{"compound": "α-Ga2O3 (0001)–Mg interface", "method": "ML-r2SCAN with HSE06 band edges", "remark": "this method failed a lab check", "Schottky barrier to the conduction band [eV]": -0.19}
{"compound": "GaN (10-10)–PdTe2 interface", "method": "ML-r2SCAN with HSE06 band edges", "remark": "this method failed a lab check", "Schottky barrier to the conduction band [eV]": 1.23}
{"compound": "Si (111)–TiH2 interface", "method": "ML-r2SCAN with HSE06 band edges", "remark": "this method failed a lab check", "Schottky barrier to the conduction band [eV]": 0.29}
{"compound": "Mo2B on α-Ga2O3(0001)", "method": "ML-r2SCAN with HSE06 band edges", "remark": "this method failed a lab check", "Schottky barrier to the conduction band [eV]": 0.58}
{"compound": "Si (001)–YSb interface, with Al segregated at the interface", "method": "ML-r2SCAN with HSE06 band edges", "remark": "this method failed a lab check", "Schottky barrier to the conduction band [eV]": 0.40}
{"compound": "Y2Au on diamond(111)", "method": "ML-r2SCAN with HSE06 band edges", "remark": "this method failed a lab check", "Schottky barrier to the conduction band [eV]": 4.14}
{"compound": "H-terminated diamond (110)–RhSi interface", "method": "ML-r2SCAN with HSE06 band edges", "remark": "this method failed a lab check", "Schottky barrier to the conduction band [eV]": 4.90}
{"compound": "AlSb (001)–CaPb3 interface", "method": "ML-r2SCAN with HSE06 band edges", "remark": "this method failed a lab check", "Schottky barrier to the conduction band [eV]": 0.69}
{"compound": "Ta3Au on ZnO(000-1)", "method": "ML-r2SCAN with HSE06 band edges", "remark": "this method failed a lab check", "Schottky barrier to the conduction band [eV]": 0.18}
{"compound": "GaN (0001)–PtPb4 interface", "method": "ML-r2SCAN with HSE06 band edges", "remark": "this method failed a lab check", "Schottky barrier to the conduction band [eV]": 0.81}
{"compound": "Si (001)–PtPb4 interface", "method": "ML-r2SCAN with HSE06 band edges", "remark": "this method failed a lab check", "Schottky barrier to the conduction band [eV]": 0.65}
{"compound": "LaTe on ZnO(000-1)", "method": "ML-r2SCAN with HSE06 band edges", "remark": "this method failed a lab check", "Schottky barrier to the conduction band [eV]": 0.28}
{"compound": "β-Ga2O3 (100)–YCu2 interface", "method": "ML-r2SCAN with HSE06 band edges", "remark": "this method failed a lab check", "Schottky barrier to the conduction band [eV]": 0.08}
{"compound": "CoGa3 on O-terminated diamond(110)", "method": "ML-r2SCAN with HSE06 band edges", "remark": "this method failed a lab check", "Schottky barrier to the conduction band [eV]": 3.73}
{"compound": "β-Ga2O3 (-201)–ErSi interface", "method": "ML-r2SCAN with HSE06 band edges", "remark": "this method failed a lab check; 4f levels left out", "Schottky barrier to the conduction band [eV]": -0.26}
{"compound": "Er5Ga3 on 3C-SiC(001)", "method": "ML-r2SCAN with HSE06 band edges", "remark": "this method failed a lab check; 4f levels left out", "Schottky barrier to the conduction band [eV]": 0.37}
{"compound": "GaN (10-10)–TaCr2 interface", "method": "ML-r2SCAN with HSE06 band edges", "remark": "this method failed a lab check", "Schottky barrier to the conduction band [eV]": 0.71}
{"compound": "ZnTe (001)–SnP3 interface", "method": "ML-r2SCAN with HSE06 band edges", "remark": "this method failed a lab check", "Schottky barrier to the conduction band [eV]": 1.28}
{"compound": "InGaP2 (110)–Sc5Si3 interface", "method": "ML-r2SCAN with HSE06 band edges", "remark": "this method failed a lab check", "Schottky barrier to the conduction band [eV]": 0.70}
{"compound": "AlN (10-10)–ScRe2 interface", "method": "ML-r2SCAN with HSE06 band edges", "remark": "this method failed a lab check", "Schottky barrier to the conduction band [eV]": 2.65}
{"compound": "V2C on GaAs(110)", "method": "ML-r2SCAN with HSE06 band edges", "remark": "this method failed a lab check", "Schottky barrier to the conduction band [eV]": 0.47}
{"compound": "diamond (110)–Nb4N5 interface", "method": "ML-r2SCAN with HSE06 band edges", "remark": "this method failed a lab check", "Schottky barrier to the conduction band [eV]": 4.21}
{"compound": "Hf5Si3 on Si(111), with segregated Ir", "method": "ML-r2SCAN with HSE06 band edges", "remark": "this method failed a lab check", "Schottky barrier to the conduction band [eV]": 0.47}
{"compound": "InP (001)–HfOs interface", "method": "ML-r2SCAN with HSE06 band edges", "remark": "this method failed a lab check", "Schottky barrier to the conduction band [eV]": 0.31}